Estimates for ideal, clean interfaces

Task: estimate the ML-r2SCAN+rVV10 result for Pm-3m MgAu(110) on C2/c SrAl4O7(001) (remark: this method failed a lab check: work of separation).
Answer: work of separation 1.4 J/m²

Q: What does ML-r2SCAN+rVV10 give for Pnma CoB(210) on Pm-3m KMgF3(100) (remark: this method failed a lab check: work of separation)?
A: The work of separation is 0.7 J/m².

Q: What does ML-r2SCAN+rVV10 give for Fm-3m Co(111) on Pnma K2SO4(001) (remark: this method failed a lab check: work of separation)?
A: The work of separation is 0.3 J/m².

Q: What does ML-r2SCAN+rVV10 give for Fm-3m Au(100) on Pnma NiGe(001)?
A: The work of separation is 2.4 J/m².

Task: estimate the ML-r2SCAN+rVV10 result for Pnma SrZnO2(101) on Fm-3m BaS(100).
Answer: work of separation 0.7 J/m²

Task: estimate the ML-r2SCAN+rVV10 result for Pnma Sr2Ge(100) on I-42d CuBS2(101).
Answer: work of separation 1.8 J/m²

Task: estimate the ML-r2SCAN+rVV10 result for Fm-3m Ir(111) on R-3m Ba3V2O8(0001) (remark: this method failed a lab check: work of separation).
Answer: work of separation 0.6 J/m²

Q: What does ML-r2SCAN+rVV10 give for P-3m1 Ta2C(0001) on F-43m GaAs(111)B (remark: this method failed a lab check: work of separation)?
A: The work of separation is 3.4 J/m².